Estimates, from a fitted model

# ML-estimated elastic modulus E [GPa]; ML-estimated volume per atom [Å³/atom]; ML-estimated heat of formation [eV/atom]
MnPt₅: 227 14.99 -0.23
Ti₀.₅₄Ta₀.₃₈V₀.₀₈O₀.₀₂C₀.₉₈: 497 10.54 -0.89
Mn₀.₂₇Fe₀.₇₃NiGe: 160 12.52 -0.27
HfZrMoC₃: 430 11.83 -0.78
Ta2Au0.99Ag0.01C (P63/mmc): 235 14.38 -0.43
SrRu₀.₉₆Pd₀.₀₄O₃: 158 12.09 -2.05
Pr₀.₄Nd₀.₆S₀.₉₆: 100 23.6 -2.26
CsCu₃Se₂: 38.4 22.4 -0.55
Mn₁.₄₆Nb₁.₅₄: 226 14.47 -0.15
Sr₀.₉₂Ba₀.₀₈Pd₂As₂: 97 19.93 -0.79
Ti₀.₉₃W₀.₀₇C: 473 10.50 -0.94
BaSiSe₃: 35.7 28.8 -1.40
TiNbZrLi: 79 18.59 0.01
Rh₄O₃: 148 11.60 -0.53
CoBiSeO: 84 17.67 -0.73
W₂Hf₃: 166 19.50 -0.08
Ni₀.₃Ge₀.₇: 138 15.20 -0.19
Co3N2: 205 9.43 0.00
Mn3Al0.9Sn0.1C: 200 11.75 -0.21
Na3ClO5: 41.3 13.20 -1.20
Ru₁.₉₇Sr₀.₀₃Si₃: 288 13.61 -0.55
Ca0.92Ni4Sb10.14Sn1.86: 106 22.9 -0.28
TiNb₄TaO₄: 287 13.14 -1.93
V₀.₀₆Ta₀.₉₄ (Im3̄m): 181 17.81 -0.02
Zr3GeC: 231 17.23 -0.94
Ru₂AlB₂: 311 10.48 -0.48
TiPdSb: 108 18.35 -0.64
Ta₂.₉₅SiOs₀.₀₅O₀.₇₅: 307 14.70 -0.98
Si₀.₇₅Sn₀.₂₅O₂ (P4₂/mnm): 425 8.87 -2.76
YbTl₃C₃: 80 18.45 0.37
Mn2.576Cu0.224Ga: 160 13.54 -0.16
YCoSb: 136 20.2 -0.76